None of the values below was calculated or measured; each is a machine-learned estimate of what the named method would yield. Some random noise has been added.

Checked the ML-estimated r²SCAN+rVV10 relaxed work of separation for the Mg(0001)-on-LaB6(111) (calcium hexaboride structure) interface carrying B at a dose of 4.2e14 cm^-2 (remark: this method has passed no lab check, and failed one on pairs that react) and got about 1.55 J m⁻².
With the ML-estimated r²SCAN functional, the relaxed work of separation for a film of In(101) on VB(111) (CrB structure) with Al at 1.11 monolayer coverage at the interface (remark: not checked against measurements) works out to about 1.4 J m⁻².
For the Sb(0001)/KMgF3(110) (cubic perovskite structure) interface with B at a dose of 5.3e14 cm^-2 (remark: not checked against measurements), ML-estimated r²SCAN gives the interfacial work of separation as 0.2 J m⁻².
Method: ML-estimated r²SCAN; property: relaxed interfacial work of separation; structure: the Ru(0001)/Ta2O5(100) (B-type pentoxide structure) junction incorporating F at 1/2 monolayer coverage (remark: not checked against measurements); value: 0.4 J m⁻².
The ML-estimated r²SCAN+rVV10 value of the relaxed film-substrate work of separation for Bi(0001) on WO3(-101) (monoclinic tungsten trioxide structure) with 9.7 B atoms per square nanometre between them (remark: this method failed a lab check: a work of adhesion's change between two substrates) is 0.4 J m⁻².
Evaluating the relaxed separation work for Ti(0001)/Bi2O3(-101) (bismite structure) with a sheet density of 1.2e15 Ti atoms per cm² between film and substrate (remark: not checked against measurements) with ML-estimated r²SCAN gives 3.2 J m⁻².
With exchange and correlation described by ML-estimated r²SCAN, the work of separation for an overlayer of Cu(001) on W5Si3(101) (W5Si3 structure) with 13.5 atoms of C per square nanometre at the buried interface (remark: not checked against measurements) is 1.8 J m⁻².
For the Sb(0001)-on-MoO2(010) (tugarinovite structure) interface carrying 1.4e15 atoms/cm² of S (remark: this method has passed no lab check, and failed one on pairs that react), the interfacial work of separation (both surfaces relaxed, impurity retained by the one that binds it more strongly) at the ML-estimated r²SCAN+rVV10 level of theory is 0.27 J m⁻².
[ML-estimated r²SCAN] The work of separation (relaxed separated slabs minus the joined interface, per unit area, with the impurity on its preferred side) for the TiN(001)/HfSi(111) (FeB structure) interface after the addition of 6.2 B atoms per square nanometre (remark: not checked against measurements) is 2.1 J m⁻².
Estimated interfacial work of separation (both surfaces relaxed, impurity retained by the one that binds it more strongly) for Ga2O3(11-20) (corundum structure) coated with Rh(001), with 11.7 atoms/nm² of H at the boundary (remark: not checked against measurements) (ML-estimated r²SCAN): 0.64 J m⁻².
With exchange and correlation described by ML-estimated r²SCAN, the relaxed work of separation for Al(001) bonded to MgO(001) (rock salt structure) with F impurities at 6.3e14 cm⁻² in between (remark: not checked against measurements) is about 0.6 J m⁻².
Within the ML-estimated r²SCAN approximation, the work of separation for the Ir(111)/PtCoO2(11-20) (delafossite structure) stack with an amount of C equivalent to 0.44 ML between the layers (remark: not checked against measurements) takes the value 1.8 J m⁻².
The short answer is that the ML-estimated r²SCAN+rVV10 work of separation (relaxed separated slabs minus the joined interface, per unit area, with the impurity on its preferred side) for a film of Al(111) on B-terminated TaB2(0001) (aluminium diboride structure) with C at an areal density of 1.7 nm^-2 at the interface (remark: this method has passed no lab check, and failed one on pairs that react) is 2.36 J m⁻².
Density functional theory with ML-estimated r²SCAN+rVV10 puts the work of separation (relaxed separated slabs minus the joined interface, per unit area, with the impurity on its preferred side) for the interface between Co(0001) and ZrSiO4(100) (zircon structure) containing 12.6 atoms/nm² of O (remark: this method failed a lab check: a work of adhesion's change between two substrates) at 0.1 J m⁻².
